Approximate values: calculated results with some random noise added.

Next is Nd (0001)/SiO2 (101) (I-42d) (remark: this method failed a lab check: work of separation), where approximate r2SCAN+rVV10 puts the work of separation per unit area at about 1.72 J m-2.
The approximate r2SCAN+rVV10 data give the work of separation per unit area for GaSb (110)/Mg2NF (001) as 0.8 J m-2.
With exchange and correlation described by approximate r2SCAN+rVV10, the interface separation energy for a Pd (001) coating on Al-terminated γ-LiAlO2-type LiAlO2 (101) (remark: this method failed a lab check: a work of adhesion's change between two substrates) is 1.6 J m-2.
For the work of separation per unit area for NbSb2 (20-1)/triclinic HfZrO4 (001) [baddeleyite (001)] (remark: this method failed a lab check: work of separation), the approximate r2SCAN+rVV10 value is about 1.4 J m-2.
Turning to In (001)/K2Se (111) (remark: this method failed a lab check: work of separation), the approximate r2SCAN+rVV10 work of separation per unit area amounts to about 0.29 J m-2.
Using approximate r2SCAN+rVV10, we find that the work of separation per unit area for LaAsTe (101)/La2Hf2O7 (110) is about 0.43 J m-2.
The approximate r2SCAN+rVV10 work of separation per unit area for LaRh2 (100)/Zn3P2 (001) (remark: this method failed a lab check: work of separation) is 3.1 J m-2.
The approximate r2SCAN+rVV10 result for the work of separation per unit area of Pm-3m YPd3(100) on P-3m1 AgScSe2(0001) (remark: this method failed a lab check: work of separation) is 1.27 J m-2.
Next is a Pb (111) coating on zabuyelite-type Li2CO3 (001) (remark: this method failed a lab check: a work of adhesion's change between two substrates), where approximate r2SCAN+rVV10 puts the interface separation energy at about 0.01 J m-2.
For LaS (100)/HfGeO4 (001) (remark: this method failed a lab check: work of separation), the work of separation per unit area expected from approximate r2SCAN+rVV10 is about 1.98 J m-2.
[approximate r2SCAN+rVV10] The work of separation per unit area for TlCl (110)/PdS (110) is 0.03 J m-2.
